Surrogate-model predictions

Compound	Method	Work of separation [J/m2]
P6/mmm TaB2(0001) on Fm-3m Pt(110)	ML-r2SCAN+rVV10	6.18
I4/mmm BaO2(001) on I41/a SrZnF4(001)	ML-r2SCAN+rVV10	0.77